# Approximate values from a learned model (not simulated directly)

Q: What does ML-r2SCAN meta-GGA give for ZnAgNi2 [Pmm2]?
A: The G-modulus is 52 GPa.